A fitted model's guesses for possibly hypothetical materials (not first-principles results):

Lu2MnCd3S7 [C2/c], V_Cd migration, ion charge: 2, path: the easiest | ML-HSE06 on a learned potential's paths | migration energy ΔE_m 0.9 eV
ZrO2 (111) (Fm-3m)/RhF3 (10-14) (R-3c) heterointerface | ML-r2SCAN+rVV10 with HSE06 band edges | valence-band edge of ZrO2 above that of RhF3 -0.4 eV
amorphous Hf19.3Al10.2Zr8.3La1.6O36.4N24.3 | ML-r2SCAN with HSE06's shift (remark: a learned potential made the glass; this method failed a lab check) | predicted optical band gap E_g from the Tauc plot 3.5 eV
SrLa2O4 [Cmce], (011) surface | ML-r2SCAN meta-GGA | valence band maximum below the vacuum level 4.7 eV
Er2CI2 [P-3m1], I on the C site, under the most favorable growth conditions for the defect | ML-r2SCAN+rVV10 with HSE06 band edges (remark: further charges may be stable) | formation energy (E_F = E_g/2) 1.6 eV
GaAs (110) (F-43m) contacted by Ca (111) (Fm-3m), lattice match 4 | ML-r2SCAN+rVV10 with HSE06 band edges (remark: this method failed a lab check) | Schottky barrier Φ_n 0.6 eV
Cs2BaCl4 [P-1] | ML-r2SCAN+rVV10 | effective mass of holes 6 m_0
Re3B in contact with GaN (0001) | ML-r2SCAN meta-GGA | γ_int 2.7 J/m2